Properties predicted by machine learning for materials that may not exist:

The (102) surface plane of Ba2InSb2F [P4_2/mcm, tetragonal] was studied in an ML model of the study of adsorption in HSE06 (starting from r2SCAN+rVV10's structures), where its adsorption energy of CO by HSE06 equals -0.19 eV. BaSrYSbO6 [Cmm2, orthorhombic] was studied in ML-DFT-r2SCAN, where its estimated band gap equals 4.51 eV. As vacancy in TaRuAs [F-43m] was studied in ML-DFT-HSE06 (remark: further charges may be stable), where its transition level above valence band (0/-1) equals 0.83 eV. Within ML-r2SCAN+rVV10, amorphous Si25.8Al5.2B3.8O65.2 (remark: a learned potential made the glass) is found to have a Young's modulus of 65 GPa. The point defect Cl_{O} in GdMgGaO4 [Pnma, orthorhombic] (growth conditions giving the lowest defect formation energy) was studied in ML-r2SCAN with HSE06 band edges (remark: further charges may be stable), where its formation energy with Fermi level in mid gap equals 0.99 eV. TiCoNiIn [F-43m, cubic] was studied in ML-DFT-r2SCAN, where its plasma frequency equals 2.67 eV. Within ML-r2SCAN+rVV10, Mg3AsBi2 [C2/m] is found to have an estimated band gap of 0.00 eV. a-Mg0.6La0.4O1.2/monolayer MoTe2 was studied in ML-r2SCAN with hybrid band edges (remark: a learned potential made the glass; this method failed a lab check), where its electron barrier equals 2.97 eV. amorphous In10.6Hf9.9Ga9.5Sn6.6O63.3 was studied in ML-r2SCAN+rVV10 (remark: a learned potential made the glass), where its Young's modulus equals 124 GPa. Within ML-r2SCAN+rVV10, P63/mmc NiSb(0001) on P42/mnm TaO2(100) (remark: this method failed a lab check) is found to have a work of separation of 1.70 J/m². Within ML-DFT-r2SCAN, the (010) surface plane of Mn3Ge [Cmcm, orthorhombic] is found to have a work function of 4.17 eV. amorphous B12.1Al11.7Si9.2K8.8O58.3 was studied in ML-r2SCAN+rVV10 (remark: a learned potential made the glass), where its formation energy equals -2.83 eV/atom. the Pt(110)/monolayer TiS3 contact was studied in ML-r2SCAN+rVV10, where its unrelaxed work of separation equals 2.06 J/m². Within ML-r2SCAN+rVV10, the (001) surface plane of C17H13ClN4O [P-1, triclinic] is found to have an ionization energy of 5.41 eV. Within ML-DFT-r2SCAN, Cu2HgSiS4 [Pmn21] is found to have an electronic permittivity of 8.1. Within ML-r2SCAN+rVV10 with HSE06 band edges, P63/mmc Ti2GaN(0001) on Pnma InSbS3(001) (remark: this method failed a lab check) is found to have an electron barrier of 0.56 eV.